Surrogate-model predictions for possibly hypothetical materials:

formula, theory, remark, mean coordination
amorphous Al11Te82Ga7, ML-r²SCAN+rVV10, a learned potential made the glass, 2.7
amorphous Fe65Ta27P8, ML-r2SCAN meta-GGA, a learned potential made the glass, 12.5